Surrogate-model predictions

orthorhombic BaAg<sub>2</sub>(011)/cubic SrHg(110) interface
functional: ML-predicted r²SCAN+rVV10
work of separation: 1.08 J/m²

Cmcm Y3Ge4(001) on P6/mmm TaB2(10-11)
functional: ML-predicted r²SCAN+rVV10
work of separation: 2.06 J/m²

Ag(001) on V-ended V3Si(001) (A15 structure)
functional: ML-predicted r²SCAN+rVV10
remark: this method has passed no lab check, and failed one on pairs that react
work of separation: 2.5 J/m²

P21/c Ca3WO6(001) on I-42d ZnCN2(100)
functional: ML-predicted r²SCAN+rVV10
work of separation: 0.89 J/m²

trigonal SiTe<sub>2</sub>(0001)/body-centered cubic V(111) interface
functional: ML-predicted r²SCAN+rVV10
work of separation: 3.63 J/m²

NaCl-type HgPo(100)/orthorhombic Ta<sub>5</sub>B<sub>6</sub>(111) interface
functional: ML-predicted r²SCAN+rVV10
work of separation: 2.11 J/m²

tetragonal CdSnP<sub>2</sub>(110)/tetragonal AgInS<sub>2</sub>(110) interface
functional: ML-predicted r²SCAN+rVV10
work of separation: 1.32 J/m²

Pm-3m ScAl3(100) on Cmcm CaAg(001)
functional: ML-predicted r²SCAN+rVV10
work of separation: 1.95 J/m²

Cc Cu2SiSe3(010) on Fm-3m ThO2(110)
functional: ML-predicted r²SCAN+rVV10
work of separation: 1.51 J/m²

hexagonal TaS<sub>2</sub>(0001)/cubic PbS(100) interface
functional: ML-predicted r²SCAN+rVV10
remark: this method failed a lab check: work of separation
work of separation: 0.57 J/m²

TiO2-terminated cubic perovskite-type BaTiO<sub>3</sub>(001) covered by Al(001)
functional: ML-predicted r²SCAN+rVV10
remark: this method failed a lab check: a work of adhesion's change between two substrates
work of separation: 1.43 J/m²

tetragonal TiAlN<sub>2</sub>(001) [rock salt (100)]/tetragonal BaSrTi<sub>2</sub>O<sub>6</sub>(110) [perovskite (100)] interface
functional: ML-predicted r²SCAN+rVV10
remark: this method failed a lab check: work of separation
work of separation: 3.78 J/m²

Im-3m Mo(110) on F-43m GaAs(110)
functional: ML-predicted r²SCAN+rVV10
remark: this method failed a lab check: work of separation
work of separation: 2.67 J/m²

Ibam SiS2(010) on Pnma YScO3(001)
functional: ML-predicted r²SCAN+rVV10
work of separation: 0.4 J/m²

P42/mnm Ti2N(210) on Pnma LaAsTe(001)
functional: ML-predicted r²SCAN+rVV10
remark: this method failed a lab check: work of separation
work of separation: 1.77 J/m²

Im-3m Na(110) on R-3m Bi4Se3(0001)
functional: ML-predicted r²SCAN+rVV10
work of separation: 0.88 J/m²

I4/mmm TaNi2(001) on P4/nmm PbClF(001)
functional: ML-predicted r²SCAN+rVV10
remark: this method failed a lab check: work of separation
work of separation: 0.75 J/m²

P63/mmc Co(10-11) on Im-3m Mo(110)
functional: ML-predicted r²SCAN+rVV10
work of separation: 5.13 J/m²

face-centered cubic Pt(100)/cubic Nb<sub>3</sub>Ge(110) interface
functional: ML-predicted r²SCAN+rVV10
work of separation: 6.09 J/m²

hexagonal Hf<sub>5</sub>Si<sub>3</sub>(10-10)/MgCu2-type HfMo<sub>2</sub>(110) interface
functional: ML-predicted r²SCAN+rVV10
work of separation: 5.72 J/m²

Fm-3m YSe(100) on Pm-3m LiTl(111)
functional: ML-predicted r²SCAN+rVV10
work of separation: 0.92 J/m²

orthorhombic Si<sub>2</sub>N<sub>2</sub>O(100)/orthorhombic GdScO<sub>3</sub>(110) interface
functional: ML-predicted r²SCAN+rVV10
work of separation: 2.9 J/m²

cubic Fe(100)/rock-salt NiO(100) interface
functional: ML-predicted r²SCAN+rVV10
remark: this method failed a lab check: work of separation
work of separation: 2.58 J/m²

cubic ScS(100)/tetragonal BiOF(001) interface
functional: ML-predicted r²SCAN+rVV10
remark: this method failed a lab check: work of separation
work of separation: 1.36 J/m²